Machine-learning estimates, not calculations

Compound; Symmetry; Case; Theory; Remark; Result
α-aluminum oxide; -; substitutional Mg impurity at the Al site paired with a substitutional P impurity at the O site; surrogate HSE06; shallow levels aren't counted; transition level above valence band (+2/+1) 2.45 eV
monoclinic HfO2; P21/c; O on Hf's site next to interstitial Li; ML-estimated HSE06; shallow levels aren't counted; transition level above valence band (-1/-2) 3.94 eV
4H-SiC; P63mc; interstitial F next to interstitial K; ML-predicted HSE06; -; binding energy (positive if they attract) (Fermi level at the valence band's top) 0.12 eV
monoclinic zirconium dioxide; -; substitutional Sr impurity at the Zr site paired with a substitutional W impurity at the Zr site; estimated HSE06; -; binding energy (positive if they attract) (Sr_Zr(0) + W_Zr(+2) → Sr_Zr–W_Zr(+2)) 0.33 eV